Machine-learning estimates, not calculations

| compound | system | method | E$_{bind}$ (positive = bound) for E$_{F}$ at midgap [eV] |
|---|---|---|---|
| baddeleyite-type hafnium dioxide | defect pair of an oxygen vacancy and the hafnium self-interstitial | estimated HSE06 | -0.75 |